Values estimated by a neural network:

compound, theory, remark, hole barrier from the first layer into the second [eV]
"junction between InAs and Ga₀.₃₁₂₅Al₀.₆₈₇₅Sb, coherently strained to (001)-oriented InP", ML-HSE06 with spin–orbit coupling, this method failed a lab check, -0.5
"junction between In₀.₃₇₅Ga₀.₆₂₅As₀.₂₅Sb₀.₇₅ and Cd₀.₄₃₇₅Mg₀.₅₆₂₅S₀.₈₁₂₅Se₀.₁₈₇₅, coherently strained to (001)-oriented AlSb", ML-HSE06 with spin–orbit coupling, this method failed a lab check, 2.0
"junction between GaSb₀.₅As₀.₅ and Al₀.₆₂₅Ga₀.₃₇₅As₀.₃₁₂₅Sb₀.₆₈₇₅, coherently strained to (001)-oriented InP", ML-HSE06 with spin–orbit coupling, this method failed a lab check, 0.1
"junction between In₀.₃₇₅Ga₀.₆₂₅As₀.₉₃₇₅Sb₀.₀₆₂₅ and Zn₀.₉₃₇₅Mg₀.₀₆₂₅S₀.₃₁₂₅Se₀.₆₈₇₅, coherently strained to (001)-oriented In₀.₃₇₅Al₀.₆₂₅As", ML-HSE06 with spin–orbit coupling, this method failed a lab check, 1.0
"junction between In₀.₀₆₂₅Al₀.₇₅Ga₀.₁₈₇₅Sb and MgTe₀.₁₈₇₅Se₀.₈₁₂₅, coherently strained to (110)-oriented InP", ML-HSE06 with spin–orbit coupling, this method failed a lab check, 2.1
"junction between Ga₀.₆₈₇₅In₀.₃₁₂₅As and InP₀.₅As₀.₅, coherently strained to (001)-oriented ZnS₀.₄₃₇₅Te₀.₅₆₂₅", ML-HSE06 with spin–orbit coupling, this method failed a lab check, 0.1
"junction between GaSb₀.₈₁₂₅P₀.₁₈₇₅ and Al₀.₃₇₅In₀.₆₂₅P, coherently strained to (001)-oriented InP", ML-HSE06 with spin–orbit coupling, this method failed a lab check, 1.1
"junction between Ga₀.₈₇₅In₀.₁₂₅As and InAs, coherently strained to (001)-oriented GaAs", ML-HSE06 with spin–orbit coupling, this method failed a lab check, -0.3
"junction between InP₀.₁₈₇₅As₀.₈₁₂₅ and GaAs, coherently strained to (110)-oriented GaAs", ML-HSE06 with spin–orbit coupling, this method failed a lab check, 0.3
In0.4375Ga0.5625As0.25P0.75/In0.25Ga0.75As on GaAs(001), ML-HSE06 with spin–orbit coupling, this method failed a lab check, -0.4
"junction between In₀.₅Al₀.₅As₀.₃₇₅Sb₀.₆₂₅ and In₀.₂₅Al₀.₀₆₂₅Ga₀.₆₈₇₅As, coherently strained to (001)-oriented InP", ML-HSE06 with spin–orbit coupling, this method failed a lab check, 0.4
"junction between AlP₀.₆₈₇₅As₀.₃₁₂₅ and In₀.₄₃₇₅Ga₀.₅₆₂₅As₀.₈₁₂₅P₀.₁₈₇₅, coherently strained to (110)-oriented Al₀.₆₈₇₅Ga₀.₃₁₂₅As", ML-HSE06 with spin–orbit coupling, this method failed a lab check, -0.9
GaAs0.4375Sb0.5625/InP on InP(110), ML-HSE06 with spin–orbit coupling, this method failed a lab check, 0.9
"junction between Ge₀.₅₆₂₅Si₀.₄₃₇₅ and Ge₀.₂₁₈₇₅Si₀.₇₈₁₂₅, coherently strained to (001)-oriented Ge", ML-HSE06 with spin–orbit coupling, this method failed a lab check, 0.2
"junction between Al₀.₈₇₅In₀.₁₂₅As and Mg₀.₇₅Zn₀.₂₅Se, coherently strained to (001)-oriented GaAs", ML-HSE06 with spin–orbit coupling, this method failed a lab check, 1.2
"junction between MgS and ZnTe, coherently strained to (110)-oriented InP", ML-HSE06 with spin–orbit coupling, this method failed a lab check, -2.4
"junction between Ga₀.₁₂₅In₀.₈₇₅As and In₀.₇₅Al₀.₂₅As₀.₁₂₅P₀.₈₇₅, coherently strained to (001)-oriented InP", ML-HSE06 with spin–orbit coupling, this method failed a lab check, 0.6
MgS0.375Te0.625/GaSb on GaSb(001), ML-HSE06 with spin–orbit coupling, this method failed a lab check, -1.6
"junction between AlP₀.₀₆₂₅As₀.₉₃₇₅ and Ga₀.₄₃₇₅In₀.₅₆₂₅P, coherently strained to (001)-oriented GaAs", ML-HSE06 with spin–orbit coupling, this method failed a lab check, -0.1
"junction between Ga₀.₃₁₂₅Al₀.₆₈₇₅P and Ga₀.₅₆₂₅In₀.₄₃₇₅As, coherently strained to (001)-oriented GaAs", ML-HSE06 with spin–orbit coupling, this method failed a lab check, -0.9
Al0.125Ga0.875As0.375Sb0.625/Cd0.9375Mg0.0625S0.0625Se0.9375 on Hg0.6875Zn0.3125Se(001), ML-HSE06 with spin–orbit coupling, this method failed a lab check, 1.3
"junction between AlSb₀.₂₅P₀.₇₅ and InP, coherently strained to (001)-oriented GaP", ML-HSE06 with spin–orbit coupling, this method failed a lab check, 0.0
In0.5Al0.5As/In0.0625Al0.9375As0.5625Sb0.4375 on GaSb(001), ML-HSE06 with spin–orbit coupling, this method failed a lab check, -0.1
"junction between Al₀.₈₇₅Ga₀.₁₂₅As₀.₆₂₅Sb₀.₃₇₅ and In₀.₃₁₂₅Al₀.₆₈₇₅As₀.₈₁₂₅Sb₀.₁₈₇₅, coherently strained to (110)-oriented InAs", ML-HSE06 with spin–orbit coupling, this method failed a lab check, 0.1
"junction between In₀.₁₂₅Ga₀.₈₇₅As₀.₁₈₇₅P₀.₈₁₂₅ and In₀.₁₂₅Al₀.₇₅Ga₀.₁₂₅P₀.₈₁₂₅Sb₀.₁₈₇₅, coherently strained to (001)-oriented GaAs", ML-HSE06 with spin–orbit coupling, this method failed a lab check, 0.1
CdS0.4375Se0.5625/InAs on InP(001), ML-HSE06 with spin–orbit coupling, this method failed a lab check, -1.1
"junction between Al₀.₉₃₇₅Ga₀.₀₆₂₅As₀.₆₈₇₅P₀.₃₁₂₅ and Ge, coherently strained to (001)-oriented GaAs₀.₇₅Sb₀.₂₅", ML-HSE06 with spin–orbit coupling, this method failed a lab check, -1.2
"junction between Ga₀.₃₇₅In₀.₆₂₅N and Ga₀.₅Al₀.₅N, coherently strained to (0001)-oriented ZnO", ML-HSE06 with spin–orbit coupling, this method failed a lab check, 0.7
Hg0.3125Mg0.6875S/ZnSe0.6875Te0.3125 on GaAs(001), ML-HSE06 with spin–orbit coupling, this method failed a lab check, -1.4
"junction between InSb₀.₀₆₂₅As₀.₉₃₇₅ and Ga₀.₉₃₇₅In₀.₀₆₂₅Sb, coherently strained to (001)-oriented GaSb", ML-HSE06 with spin–orbit coupling, this method failed a lab check, -0.5
"junction between In₀.₈₇₅Al₀.₁₂₅P₀.₉₃₇₅Sb₀.₀₆₂₅ and Cd₀.₅₆₂₅Mg₀.₄₃₇₅S₀.₀₆₂₅Se₀.₉₃₇₅, coherently strained to (001)-oriented In₀.₇₅Al₀.₂₅As", ML-HSE06 with spin–orbit coupling, this method failed a lab check, 0.9
"junction between GaP₀.₃₁₂₅As₀.₆₈₇₅ and Ga₀.₅In₀.₅As, coherently strained to (001)-oriented GaAs", ML-HSE06 with spin–orbit coupling, this method failed a lab check, -0.3